Values estimated by a neural network for known or invented materials (not first-principles results)

ML-r²SCAN gives Rb₃Gd₄TlS₈ (Fmmm, #69) a density of states effective mass of holes of 1.8 m0.
ML-r2SCAN+U predicts that K₃Nb₄O₈(TeO₃)₂Br (Pnnm, #58) has a density of states effective mass of holes of 6 m0.
ML-r2SCAN+rVV10 predicts that CdCN₃H₆Cl₃ (C2/c, #15) has a density of states effective mass of holes of 6 m0.
ML-HSE06+SOC gives AgSc₃As₂Te₂ (P-4m2, #115) a density of states effective mass of holes of 0.6 m0.
ML-r²SCAN gives NaFr2LaAs2 (P-3m1) a density of states effective mass of holes of 1.6 m0.
ML-r²SCAN predicts that SrInF₄ (I4₁/a, #88) has a density of states effective mass of holes of 16 m0.
ML-r2SCAN+rVV10 gives NbOBr₃ (niobium(V) oxybromide) (P-1, #2) a density of states effective mass of holes of 6 m0.
ML-r²SCAN predicts that Mg₂Ge₂As₃P (P1, #1) has a density of states effective mass of holes of 0.6 m0.
ML-r2SCAN+rVV10 gives Tl₂WAl₂Cl₄ (C2/m, #12) a density of states effective mass of holes of 2.2 m0.
ML-r2SCAN+U predicts that MgMnPdF₆ (P4₂nm, #102) has a density of states effective mass of holes of 11 m0.
ML-r²SCAN predicts that Si₂Bi₂O₇ (Imma, #74) has a density of states effective mass of holes of 3.4 m0.
ML-r²SCAN gives La3Sm3Ni2Bi2S14 (Ima2) a density of states effective mass of holes of 2.8 m0.